Predictions of a model fitted to DFT for materials that may not exist (not first-principles results).

With ML-DFT (r2SCAN), we obtain for CsK(NO3)2 (C2/c) an electron effective mass of 3.3 m_0.